Estimated by a model fitted to DFT

We ran ML-predicted HSE06 on a single Cu atom replacing B directly beside a single K atom replacing B in c-BN (remark: shallow levels aren't counted) and found that its 0/-1 thermodynamic level (from VBM) is 1.73 eV.

When mobile interstitial As [-1] in SiC (4H) is calculated with estimated r2SCAN, the migration energy is 1.87 eV.

We ran ML-HSE06 on an interstitial Cr atom in the first coordination shell of substitutional As on the Ge site in diamond-cubic Ge in Fd-3m and found that its binding energy of the complex formed via As_Ge(+1) + Cr_i(0) → As_Ge–Cr_i(+1) is 0.24 eV.

We ran estimated HSE06 on Sc substituting for Ga as a nearest neighbour of Hf on the Ga sublattice in β-Ga2O3 in C2/m and found that its fixed-charge binding energy (q = +1) is 0.09 eV.

When interstitial Co beside a Hf atom occupying a Zn site in InGaZnO4 in P2/m (an ordered alloy) is calculated with surrogate HSE06, the Fermi-level-dependent binding energy at the valence band's top is -1.63 eV.

When the Nb_Hf-Si_O complex in baddeleyite-type HfO2 is calculated with ML-HSE06 (remark: shallow levels aren't counted), the energy of the +7/+5 transition above the valence band top is 1.75 eV.

When the +1 state of the Sb interstitial in θ-Al2O3 is calculated with estimated HSE06, the migration barrier is 0.49 eV.

When one Cu atom in place of a host Zn atom and Se on the O sublattice side by side in wurtzite ZnO is calculated with surrogate HSE06 (remark: shallow levels aren't counted), the +3/+2 level relative to the VBM is 0.03 eV.

We ran surrogate HSE06 on Al on the Si site next to Fe on the Si site in diamond cubic Si in Fd-3m (remark: shallow levels aren't counted) and found that its +1/0 level relative to the VBM is 0.13 eV.

When substitutional Fe on the Zr site directly beside a single Be interstitial in monoclinic ZrO2 is calculated with ML-predicted HSE06 (remark: shallow levels aren't counted), the thermodynamic charge transition level (0/-2) from the valence band is 4.83 eV.